Estimates from a network trained on simulations for materials that may not exist (not simulated directly).

Task: estimate the ML-r2SCAN result for amorphous Si84Y13Ti3 oxynitride with 38% N (remark: a learned potential made the glass).
Answer: predicted E_gap (incl. tail states) 2.6 eV

Q: What does ML-r²SCAN with HSE06 band edges give for the SiGe(110)–Co2B interface (remark: this method failed a lab check)?
A: The E_c − E_F at the interface is 0.7 eV.

Q: What does ML-r²SCAN and r²SCAN+rVV10 give for NaFeSe2 in C2/m?
A: The high-frequency dielectric constant is 6.8.

Q: What does an ML model of a learned potential give for amorphous Ge–Se–S (29 at.% Ge, 18 at.% Se and 53 at.% S)?
A: The mass density ρ_m is 2.7 g cm⁻³.